These calculated values have been blurred a little, so none is exact.

If you need the energy relative to the main interface site (in place of Si, in the third atomic layer of Si) for Sb in place of Ge or Si at the interface of Ge on Si(110) (1.59×10¹⁴ per cm²), approximate HSE06 gives 0.01 eV.
Result for Tl in place of Ge or Si at the interface of Si0.5Ge0.5 on Si(111) (1.95×10¹⁴ per cm²) (remark: the alloy is an ordered stand-in), approximate r²SCAN level, energy relative to the main interface site (in place of Si, in the interior of Si): about 0.2 eV.
At the approximate r²SCAN level, the energy relative to the main interface site (in place of P, in the second atomic layer of In0.5Al0.5P) for Se in place of P at the interface of In0.5Al0.5P on In0.5Ga0.5P(001) (1.55×10¹⁴ per cm²) is about 0.06 eV.
The value we adopt for the approximate HSE06 energy relative to the main interface site (as an interstitial, in the interior of Si) of Cl as an interstitial at the interface of Ge on Si(111) (1.95×10¹⁴ per cm²) (remark: another sort of site lies lower) is 0.22 eV.
Question: For interstitial sodium at the interface of germanium grown on (001)-oriented silicon (areal density 1.69 × 10¹⁴ cm⁻²), what is the energy relative to the main interface site (as an interstitial, in the interface) in approximate r²SCAN? Answer: about -0.02 eV.
In the case of Mg in place of Ge or Si at the interface of Ge on Si(111) (1.95×10¹⁴ per cm²), the energy relative to the main interface site (in place of Ge, in the first atomic layer of Ge) from approximate r²SCAN is 0.17 eV.
The approximate r²SCAN functional places the energy relative to the main interface site (in place of Si, in the third atomic layer of Si) for N replacing Ge or Si at the interface between Si0.5Ge0.5 and the Si(111) substrate (areal density 1.95 × 10¹⁴ cm⁻²) (remark: another sort of site lies lower; the alloy is an ordered stand-in) at about 0.1 eV.
Estimated energy relative to the main interface site (in place of Ge, in the third atomic layer of Ge) for substitutional As on Ge or Si sites at the Si0.5Ge0.5/Ge(001) interface (areal density 1.55 × 10¹⁴ cm⁻²) (remark: the alloy is an ordered stand-in) (approximate r²SCAN): about 0.14 eV.
Approximate r²SCAN predicts the energy relative to the main interface site (in place of Si, in the first atomic layer of Si) for Ga replacing Ge or Si at the interface between Si0.5Ge0.5 and the Si(110) substrate (areal density 1.19 × 10¹⁴ cm⁻²) (remark: the alloy is an ordered stand-in) to be about 0.03 eV.
As for Bi replacing N at the interface between Al0.25Ga0.75N and the GaN(0001) substrate (areal density 2.85 × 10¹⁴ cm⁻²), the energy relative to the main interface site (in place of N, in the interior of Al0.25Ga0.75N) with approximate r²SCAN comes out at 0.43 eV.
The energy relative to the main interface site (in place of Ge, in the second atomic layer of Si0.25Ge0.75) for C in place of Ge or Si at the interface of Ge on Si0.25Ge0.75(001) (1.59×10¹⁴ per cm²) (remark: the alloy is an ordered stand-in), according to approximate r²SCAN, is -0.01 eV.
The energy relative to the main interface site (in place of Si, in the interior of Si) for Tl replacing Ge or Si at the interface between Si0.75Ge0.25 and the Si(001) substrate (areal density 1.69 × 10¹⁴ cm⁻²) (remark: the alloy is an ordered stand-in), according to approximate r²SCAN, is about 0.14 eV.
